Estimates for ideal, clean interfaces

## VRh3(110)/AlGaN2(100) [wurtzite (11-20)]
estimated r2SCAN+rVV10 results
remark: this method failed a lab check: work of separation
work of separation (WoS): 2.7 J m-2